Properties predicted by machine learning (not simulated directly):

V4GeCu7 (space group I212121) / ML-r2SCAN / specific heat cv at 298 K: 0.384 J/(g K)
tetragonal LaZrPd₂Sb₂ (space group I4/mmm) / ML-r2SCAN / avg. Im ε_inter for λ from 800 to 2500 nm: 17.0